Estimates, from a fitted model

OK so Cu0.9Pt0.1P has an ML-estimated energy gap of 0.43 eV.

The accepted ML-estimated band gap of AgAl3BaO6 (space group #9) is 4.14 eV.

Figure 3. Structure of Mg2TaN3, whose ML-estimated band gap energy is 1.99 eV.

The ML-estimated band gap of I5.91In0.1Pb0.9Rb2 at room temperature is 1.3 electron volts.

In contrast, KPr0.95Y0.05Se2 has an ML-estimated band-gap energy of 2.13 electronvolts.

In Pr3SO6Cl3, ML-estimated band gap is 6.25 eV.

Product: TePb0.86Ge0.14
ML-estimated band gap: 0.24 eV

Room-temperature ML-estimated bandgap of Bi3EuI5S3: 1.35 eV

Example 2.3. Ga0.6Al0.4Se has an ML-estimated bandgap of 2.28 electron volts.

Students should remember that CsLa0.5Nd0.5CdTe3 has an ML-estimated forbidden gap of 2.1 electron-volts.

Bear in mind that Ca2CoGe2O7 has an ML-estimated band gap of 3.5 electron volts.

material=O6PtZn2Zr (#12), property=ML-estimated band gap energy, value=3.23 eV